Surrogate-model predictions

ML-r2SCAN+rVV10 run on I4/mcm Mo₂B(001)/Pm3̄m HfIr₃(100) interface finished: interfacial work of separation = 6.9 J m⁻²